Estimated by a model fitted to DFT

low quartz (silicon(IV) oxide), gallium on the silicon site next to bromine on the oxygen site by surrogate HSE06 => binding energy (positive means attraction) for Br_O^{+1} + Ga_Si^{-1} → (Br_O–Ga_Si)^{0} 2.04 eV
diamond cubic elemental silicon (space group Fd-3m, no. 227), interstitial iron next to interstitial chlorine by ML-predicted HSE06 => binding energy (positive means attraction) for p-type limit, E_F = E_v 0.01 eV
3C-SiC (space group F-43m), Ba on C's site next to S on C's site by ML-estimated HSE06 => binding energy (positive means attraction) for Ba_C^{+1} + S_C^{+2} → (Ba_C–S_C)^{+3} -0.28 eV
HfZrO4 (space group Pc), C on O's site next to Cd on Hf's site, an ordered alloy by ML-estimated HSE06 => binding energy (positive means attraction) for neutral defects 5.86 eV
2H-tungsten(IV) selenide, tin on the tungsten site next to calcium on the tungsten site by ML-predicted HSE06 => binding energy (positive means attraction) for p-type limit, E_F = E_v 0.72 eV
tetragonal SrTiO3 (space group I4/mcm), Fe on Ti's site next to Y on Ti's site by ML-predicted HSE06 => binding energy (positive means attraction) for Fe_Ti^{-2} + Y_Ti^{-1} → (Fe_Ti–Y_Ti)^{-3} -0.19 eV
β-gallium sesquioxide (space group C2/m, no. 12), interstitial cobalt next to iron on the gallium site by ML-predicted HSE06 => binding energy (positive means attraction) for Fe_Ga^{-1} + Co_i^{+1} → (Fe_Ga–Co_i)^{0} 0.75 eV
wurtzite GaN (space group P63mc), La on Ga's site next to interstitial Li by ML-HSE06 => binding energy (positive means attraction) for La_Ga^{0} + Li_i^{+1} → (La_Ga–Li_i)^{+1} 0.19 eV
CaF2 (space group Fm-3m), Cl on F's site next to Si on F's site by ML-estimated HSE06 => binding energy (positive means attraction) for Cl_F^{+1} + Si_F^{+5} → (Cl_F–Si_F)^{+6} -0.03 eV
diamond-cubic germanium, substitutional silicon atom next to a substitutional indium atom by surrogate HSE06 => binding energy (positive means attraction) for In_Ge^{-1} + Si_Ge^{0} → (In_Ge–Si_Ge)^{-1} 0 eV
boron nitride (space group F-43m, no. 216), zirconium on the boron site next to silicon on the boron site by ML-estimated HSE06 => binding energy (positive means attraction) for Si_B^{-1} + Zr_B^{-1} → (Si_B–Zr_B)^{-2} 1.58 eV
sapphire (aluminum(III) oxide), lithium on the aluminum site next to hafnium on the aluminum site by estimated HSE06 => binding energy (positive means attraction) for Hf_Al^{0} + Li_Al^{-2} → (Hf_Al–Li_Al)^{-2} 0.38 eV